Estimated by a model fitted to DFT

According to surrogate r²SCAN+rVV10, cubic BaSe(100) on a tetragonal MgTa₂O₆(100) substrate has a work of separation of 0.73 J/m².

According to surrogate r²SCAN+rVV10, orthorhombic Ag₃Sn(100) on an orthorhombic LaYO₃(110) substrate (remark: this method failed a lab check: work of separation) has a work of separation of 0.85 J/m².